Output of a DFT surrogate for possibly hypothetical materials (not calculations).

Calculations on triclinic Ga1 Mg1 Mn1 Pd1 Sn4 (P1) with ML-r2SCAN+rVV10 yield a density of states at the Fermi level of 0.383 per eV per atom.
With ML-r2SCAN meta-GGA, we obtain for MgLaZnSn (F-43m) a density of states at the Fermi level of 0.497 per eV per atom.
With ML-r2SCAN meta-GGA, we obtain for monoclinic LaMn$_2$Ge$_2$ (lanthanum manganese germanide) (C2/m) a density of states at the Fermi level of 0.407 per eV per atom.
With ML-r2SCAN meta-GGA, we obtain for Sr2La4Cu3Ni3 (P-1) a density of states at the Fermi level of 0.75 per eV per atom.